Approximate values from a learned model for materials that may not exist (not first-principles results)

We ran ML-DD-RSH-CAM on an interstitial H atom ($\mathrm{H_{i}}$) in PtSi$_3$As$_2$ (P1) (remark: further charges may be stable) and found that its (0/1+) defect level above the top of the valence band is 0.62 eV.
When PbHf2Se5 (P21/c) is calculated with ML-r2SCAN+rVV10, the average electron effective mass is 0.86 m_0.
When Ir(OH)$_3$ (P2$_1$2$_1$2$_1$) is calculated with ML-HSE06, the high-frequency dielectric constant is 4.20.
When Cu$_2$HfO$_5$ (C2/m) is calculated with ML-r2SCAN+rVV10, averaged at 300 K, the average effective mass of holes is 3.09 m_0.
When Ag(001)/CrB-structured YSi(010) is calculated with ML-r2SCAN+rVV10 (remark: this method failed a lab check), the separation work is 1.82 J/m2.
When the (110) L21 HoCu2In surface is calculated with ML-PBEsol, the electron work function is 3.74 eV.
When the Sc$_4$MgRh$_2$(01-18) surface (R-3m) is calculated with ML-RPBE, the sulfur adsorption energy calculated with the RPBE functional is -3.23 eV.
When Ir migration by the vacancy mechanism in IrPdBi6 (R-3) (path: the easiest) is calculated with ML-r2SCAN on a learned potential's paths, the migration barrier E$_m$ is 2.11 eV.
We ran ML-r2SCAN with HSE06 band edges on ScRh/GaN(000-1) (remark: this method failed a lab check) and found that its φ$_{Bn}$ is 0.79 eV.
When melt-quenched amorphous La$_{16.1}$Si$_{11.4}$Al$_{6.6}$Ta$_{2.6}$O$_{63.3}$ is calculated with ML-r2SCAN (remark: a learned potential made the glass), the predicted E$_{gap}$ (incl. tail states) is 4.39 eV.
When melt-quenched amorphous Zr–Y–O–N (20.5 at.% Zr, 16.1 at.% Y, 59.5 at.% O and 3.8 at.% N) is calculated with ML-r2SCAN with HSE06's shift (remark: a learned potential made the glass; this method failed a lab check), the predicted Tauc gap is 4.24 eV.
We ran ML-r2SCAN+rVV10 on TaNi$_3$(010) (Pmmn) on KPrS$_2$(10-14) (R-3m) (remark: this method failed a lab check) and found that its ideal work of separation (W$_{sep}$) is 1.84 J/m2.